Estimates for ideal, clean interfaces

{"formula": "Nb(110) on NaF(001) (rock salt structure)", "xc": "estimated r2SCAN+rVV10", "remark": "this method failed a lab check: a work of adhesion's change between two substrates", "interface separation energy [J m-2]": 0.4}
{"formula": "PrMg(100)/perovskite CaSnO3(001) interface", "xc": "estimated r2SCAN+rVV10", "remark": "this method failed a lab check: work of separation", "work of separation per unit area [J m-2]": 3.4}
{"formula": "YCu5(10-10)/MgV2O6(001) interface", "xc": "estimated r2SCAN+rVV10", "remark": "this method failed a lab check: work of separation", "work of separation per unit area [J m-2]": 2.1}
{"formula": "Pm-3m TiRe(110) on P-4m2 Ga2AsP(112) [zincblende (110)]", "xc": "estimated r2SCAN+rVV10", "remark": "this method failed a lab check: work of separation", "work of separation per unit area [J m-2]": 3.3}
{"formula": "LuIr2(100)/Nb3Au(111) interface", "xc": "estimated r2SCAN+rVV10", "work of separation per unit area [J m-2]": 4.9}
{"formula": "GdTaO4(11-1)/CdUO4(010) interface", "xc": "estimated r2SCAN+rVV10", "work of separation per unit area [J m-2]": 1.2}
{"formula": "SrZrN2(10-14)/NdCuS2(001) interface", "xc": "estimated r2SCAN+rVV10", "work of separation per unit area [J m-2]": 0.9}
{"formula": "P63/mmc Zr(0001) on Pm-3m KZnF3(110)", "xc": "estimated r2SCAN+rVV10", "remark": "this method failed a lab check: work of separation", "work of separation per unit area [J m-2]": 2.3}
{"formula": "PdHg(101)/TeO3(10-11) interface", "xc": "estimated r2SCAN+rVV10", "remark": "this method failed a lab check: work of separation", "work of separation per unit area [J m-2]": 1.6}
{"formula": "Nb5Si3(100)/KAlF4(001) interface", "xc": "estimated r2SCAN+rVV10", "remark": "this method failed a lab check: work of separation", "work of separation per unit area [J m-2]": 0.5}
{"formula": "Bi3Se4(0001)/Cu2GeTe3(101) interface", "xc": "estimated r2SCAN+rVV10", "work of separation per unit area [J m-2]": 0.5}
{"formula": "Fm-3m Ir(111) on F-43m GaP(100)", "xc": "estimated r2SCAN+rVV10", "remark": "this method failed a lab check: work of separation", "work of separation per unit area [J m-2]": 3.7}
{"formula": "P6222 NbGe2(0001) on R-3m PtCoO2(0001)", "xc": "estimated r2SCAN+rVV10", "work of separation per unit area [J m-2]": 5.7}
{"formula": "KH(100)/BaZnF4(110) interface", "xc": "estimated r2SCAN+rVV10", "work of separation per unit area [J m-2]": 0.6}
{"formula": "Zr5Si3(0001)/Ru(0001) interface", "xc": "estimated r2SCAN+rVV10", "work of separation per unit area [J m-2]": 4.5}
{"formula": "NbAs(001)/NaMgF3(101) interface", "xc": "estimated r2SCAN+rVV10", "remark": "this method failed a lab check: work of separation", "work of separation per unit area [J m-2]": 1}
{"formula": "R-3m Pt2Te3(0001) on Im-3m Fe(100)", "xc": "estimated r2SCAN+rVV10", "work of separation per unit area [J m-2]": 1.7}
{"formula": "PdAs2(111)/Li2O(111) interface", "xc": "estimated r2SCAN+rVV10", "remark": "this method failed a lab check: work of separation", "work of separation per unit area [J m-2]": 0.7}
{"formula": "YCo5(10-10)/CaMg2As2(0001) interface", "xc": "estimated r2SCAN+rVV10", "remark": "this method failed a lab check: work of separation", "work of separation per unit area [J m-2]": 2.1}
{"formula": "P-3m1 CaMg2Bi2(10-11) on P-3m1 SrMg2Sb2(10-11)", "xc": "estimated r2SCAN+rVV10", "work of separation per unit area [J m-2]": 1}
{"formula": "P-62m CaAgAs(10-10) on Pbcn AlTaO4(001)", "xc": "estimated r2SCAN+rVV10", "work of separation per unit area [J m-2]": 1}
{"formula": "Pm-3m FeRh(111) on Pm-3m RuAl(110)", "xc": "estimated r2SCAN+rVV10", "work of separation per unit area [J m-2]": 3.9}
{"formula": "W2C(101)/YAg(100) interface", "xc": "estimated r2SCAN+rVV10", "work of separation per unit area [J m-2]": 4.2}
{"formula": "MgGeP2(001)/CaI2(0001) interface", "xc": "estimated r2SCAN+rVV10", "work of separation per unit area [J m-2]": 0.2}